Rb2O(100) [Fm-3m] with a Nb2O5(001) [C2/c] overlayer
functional: ML-r2SCAN+rVV10
remark: this method failed a lab check
ideal work of separation: 0.64 J m⁻²

Fm-3m NaCl(110) on Fm-3m GeTe(100)
functional: ML-r2SCAN+rVV10
remark: this method failed a lab check
ideal work of separation: 0.30 J m⁻²

BeS(110) [F-43m] with a CdF2(111) [Fm-3m] overlayer
functional: ML-r2SCAN+rVV10
remark: this method failed a lab check
ideal work of separation: 1.17 J m⁻²

Te2O5(001) [P2_1] with a Cu2SnTe3(010) [Imm2] overlayer
functional: ML-r2SCAN+rVV10
remark: this method failed a lab check
ideal work of separation: 0.43 J m⁻²